Surrogate-model predictions

| compound | system | method | remark | transition level below conduction band (-2/-4) [eV] |
|---|---|---|---|---|
| ferroelectric orthorhombic hafnia | Mg_Hf-Be_Hf pair | ML-HSE06 hybrid DFT | shallow levels aren't counted | 4 |